Surrogate-model predictions

When C2/m Ni3Sn4(100) on P43212 ZnP2(001) is calculated with ML-r2SCAN+rVV10 (remark: this method failed a lab check: work of separation), the interfacial work of separation is 1.79 J/m2.

We ran ML-r2SCAN+rVV10 on NbSb2(20-1) [C2/m] with a HoTl(110) [Pm-3m] overlayer and found that its interfacial work of separation is 1.87 J/m2.

We ran ML-r2SCAN+rVV10 on Pm-3m TmAu(110) on Cmcm CrB(010) and found that its interfacial work of separation is 3.4 J/m2.

When SrBi2O4(100) [C2/m] with a MoSi2(001) [I4/mmm] overlayer is calculated with ML-r2SCAN+rVV10 (remark: this method failed a lab check: work of separation), the interfacial work of separation is 0.4 J/m2.

We ran ML-r2SCAN+rVV10 on HfO2(001) [P4_2/nmc] with an YMg(100) [Pm-3m] overlayer (remark: this method failed a lab check: work of separation) and found that its interfacial work of separation is 1.92 J/m2.

We ran ML-r2SCAN+rVV10 on Cmcm V2B3(010) on P-6m2 WC(11-20) and found that its interfacial work of separation is 5.61 J/m2.

We ran ML-r2SCAN+rVV10 on KH(100) [Fm-3m] with a FeSi2(010) [Cmce] overlayer and found that its interfacial work of separation is 0.96 J/m2.

When NaLuS2(0001) [R-3m] with a Ga2Te5(100) [I4/m] overlayer is calculated with ML-r2SCAN+rVV10, the interfacial work of separation is 0.36 J/m2.

We ran ML-r2SCAN+rVV10 on NbGa3(001) [I4/mmm] with an Au(110) [Fm-3m] overlayer and found that its interfacial work of separation is 2.51 J/m2.

We ran ML-r2SCAN+rVV10 on Fm-3m Au(110) on P4/nmm LaOBr(001) (remark: this method failed a lab check: work of separation) and found that its interfacial work of separation is 0.45 J/m2.

When Ca(100) [Fm-3m] with a VRh3(111) [Pm-3m] overlayer is calculated with ML-r2SCAN+rVV10, the interfacial work of separation is 2.56 J/m2.

We ran ML-r2SCAN+rVV10 on Pd4Se(100) [P-42_1c] with a Nb3B2(100) [P4/mbm] overlayer and found that its interfacial work of separation is 4.56 J/m2.

When LiI(100) [Fm-3m] with a SiC(110) [F-43m] overlayer is calculated with ML-r2SCAN+rVV10, the interfacial work of separation is 0.44 J/m2.

When TiO2(101) [P4_2/mnm] with a MgPdF6(11-20) [R-3] overlayer is calculated with ML-r2SCAN+rVV10, the interfacial work of separation is 0.83 J/m2.

We ran ML-r2SCAN+rVV10 on BaSrTi2O6(100) [I4mm] [perovskite (110)] with a Si(100) [Fd-3m] overlayer and found that its interfacial work of separation is 1.6 J/m2.

When Rh(001) bonded to W-terminated CuAl2-type W2B(001) is calculated with ML-r2SCAN+rVV10 (remark: this method has passed no lab check, and failed one on pairs that react), the interfacial work of separation is 6.66 J/m2.

When MgPd(100) [Pm-3m] with a HfN(100) [Fm-3m] overlayer is calculated with ML-r2SCAN+rVV10, the interfacial work of separation is 3.33 J/m2.

When BaO(100) [Fm-3m] with a ThRh3(110) [Pm-3m] overlayer is calculated with ML-r2SCAN+rVV10 (remark: this method failed a lab check: work of separation), the interfacial work of separation is 1.69 J/m2.

We ran ML-r2SCAN+rVV10 on Ba(110) bonded to wurtzite-type AlN(10−10) (remark: this method failed its lab check) and found that its interfacial work of separation is 1.58 J/m2.

When Ag3Sn(100) [Pmmn] with a ScPt3(100) [Pm-3m] overlayer is calculated with ML-r2SCAN+rVV10, the interfacial work of separation is 2.94 J/m2.

When SrBi2O4(100) [C2/m] with a ScSb(100) [Fm-3m] overlayer is calculated with ML-r2SCAN+rVV10 (remark: this method failed a lab check: work of separation), the interfacial work of separation is 0.57 J/m2.

We ran ML-r2SCAN+rVV10 on CoB(110) [Pnma] with an ErAs(100) [Fm-3m] overlayer and found that its interfacial work of separation is 2.48 J/m2.

We ran ML-r2SCAN+rVV10 on V3B2(100) [P4/mbm] with a CrO2(110) [P4_2/mnm] overlayer and found that its interfacial work of separation is 4.15 J/m2.

We ran ML-r2SCAN+rVV10 on GaSe(0001) [P6_3/mmc] with a Ti5Si3(0001) [P6_3/mcm] overlayer (remark: this method failed a lab check: work of separation) and found that its interfacial work of separation is 0.85 J/m2.

When Ir2Si(010) [Pnma] with a HoMg(110) [Pm-3m] overlayer is calculated with ML-r2SCAN+rVV10, the interfacial work of separation is 3.92 J/m2.

We ran ML-r2SCAN+rVV10 on P63/mmc Ti(0001) on Pm-3n Mo3Ge(110) and found that its interfacial work of separation is 5.36 J/m2.

When GeTe(110) [Fm-3m] with an ErSb(100) [Fm-3m] overlayer is calculated with ML-r2SCAN+rVV10 (remark: this method failed a lab check: work of separation), the interfacial work of separation is 0.62 J/m2.

When BaO2(001) [I4/mmm] with a Ni3Si(110) [Pm-3m] overlayer is calculated with ML-r2SCAN+rVV10 (remark: this method failed a lab check: work of separation), the interfacial work of separation is 2.39 J/m2.

We ran ML-r2SCAN+rVV10 on Hf3AlN(021) [Cmcm] with a Cu3Sn(100) [Pmmn] overlayer and found that its interfacial work of separation is 3.22 J/m2.

We ran ML-r2SCAN+rVV10 on HoS(100) [Fm-3m] with a NdPt2(111) [Fd-3m] overlayer and found that its interfacial work of separation is 1.92 J/m2.

We ran ML-r2SCAN+rVV10 on Si(111) [Fd-3m] with a Nb2Se(100) [C2/m] overlayer (remark: this method failed a lab check: work of separation) and found that its interfacial work of separation is 2.03 J/m2.

We ran ML-r2SCAN+rVV10 on CdS(110) [F-43m] with a Sc5Ge3(10-10) [P6_3/mcm] overlayer (remark: this method failed a lab check: work of separation) and found that its interfacial work of separation is 2.22 J/m2.